This document contains no calculations or measurements, only machine-learned estimates of what each named method would give. Some random noise has been added.

The neutral-pair binding energy for bulk 2H-WSe2 with an extra C atom between lattice sites sitting right next to As on the Se sublattice, according to ML-HSE06, is 1.21 eV.
ML-HSE06 binding energy (energy released when two neutral defects form a neutral pair) for a single O vacancy immediately neighbouring Cu at a site normally held by Ge in quartz-type GeO2: 4.4 eV.
We report the ML-r2SCAN+rVV10 relaxed adhesion energy (work per area to split the interface, minimized over which surface keeps the impurity) for Al-ended LiAlO2(101) (γ-LiAlO2 structure) coated with Fe(110), with S at an areal density of 12.0 nm^-2 at the boundary (remark: this method failed a lab check: a work of adhesion's change between two substrates) as 0.5 J/m2.
The segregation energy that ML-r2SCAN assigns to the Li interstitial at the Ge(111) face beneath a layer of Zr3Si2 (U3Si2 type) (remark: an idealized interface) is -0.93 eV.
ML-r2SCAN+rVV10 relaxed work of adhesion for Sr-ended cubic perovskite-type SrMoO3(001) coated with In(101), with B at a coverage of 1/4 ML at the boundary (remark: this method has passed no lab check, and failed one on pairs that react): 0.87 J/m2.
Within the ML-HSE06 approximation, the pair binding energy (energy of the isolated neutral defects minus that of the neutral pair) for the nearest-neighbour configuration of a single F interstitial and one Pd atom in an interstitial position in bulk 2H-WSe2 takes the value 1.03 eV.
Density functional theory with ML-r2SCAN puts the segregation energy (energy change on moving the dopant from inside the semiconductor to its most stable interface site) for the Ge-on-Si substitution at the interface of Si(110) with an overlayer of Hf (remark: an idealized interface) at -0.30 eV.
Within ML-r2SCAN, the relaxed separation work for Pt(111) on ZrO2(210) (polar orthorhombic hafnia structure) with 13.8 atoms/nm² of B between them (remark: not checked against measurements) comes to 1.8 J/m2.
Checked the ML-r2SCAN+rVV10 relaxed adhesion energy (work per area to split the interface, minimized over which surface keeps the impurity) for the W(110)-on-B-type pentoxide-type Nb2O5(111) interface carrying 1.3e15 Zr atoms per square centimetre (remark: this method failed a lab check: a work of adhesion's change between two substrates) and got 2.64 J/m².
This section concerns In(101) in contact with C-ended W2C(110) (ζ-Fe2N structure) across an interface containing F at a coverage of 0.44 ML (remark: this method has passed no lab check, and failed one on pairs that react), whose work of separation (relaxed separated slabs minus the joined interface, per unit area, with the impurity on its preferred side) in ML-r2SCAN+rVV10 is 1.1 J/m2.
The pair binding strength (energy by which the neutral pair lies below its separate neutral constituents) obtained with ML-HSE06 for the nearest-neighbour pair of the Ba_Ga substitutional defect and an interstitial W atom in Ga2O3 is 4.9 eV.
In the case of the Pd(111)/Al-ended γ-LiAlO2-type LiAlO2(101) interface with 1/2 ML of O (remark: this method failed a lab check: a work of adhesion's change between two substrates), the relaxed adhesion energy (work per area to split the interface, minimized over which surface keeps the impurity) from ML-r2SCAN+rVV10 is 1.25 J/m2.
As for the 1NN complex of Hf at a site normally held by Si with Be substituting for Ge in SiGe, ordered as zinc blende (the real alloy is random), the neutral-pair binding energy (positive when the pair is more stable than its separate neutral parts) with ML-HSE06 comes out at 1.2 eV.
In the case of P on the O sublattice immediately neighbouring an interstitial Nb atom in hafnon, HfSiO4, the neutral-state binding energy from ML-HSE06 is 5.9 eV.
